Machine-learning estimates, not calculations

orthorhombic Cs2S3(010) grown on tetragonal Sr2TiO4(001) | surrogate r²SCAN+rVV10 | work of separation 0.38 J/m²